Calculated results with some random noise added

hexagonal La2O3, Sr_La substitution beside Al at a La site
functional: approximate HSE06
remark: the host may rearrange around Al_La–Sr_La(+1)
+1/0 level below the conduction band minimum: 4.5 eV